Estimates, from a fitted model

ML-estimated direct gap [electron volts]
GeS0.1Se0.9 is 1.2
Cs2AgBiBr5.52I0.48 is 2.5
Cd2Co2O7 is 1.4
Y3Cd2SbTeSe4 is 1.5
BaPrSi2S6 is 3.6
CsBiO2 is 3.3
Ba3GaSb3 is 0.66
K2SnI6 is 1.6
RbIn5S8 is 2.7
NaPrS2 is 3.7
Ba4NaV3O12 is 4.4
Rb2TiN2 is 2.6
Sr0.99Ba0.01SnO3 is 4.4
Bi2H18Br9N3O3 is 3.5
AuGe3Sb3 is 0.44
Nd2CuTe4 is 0.66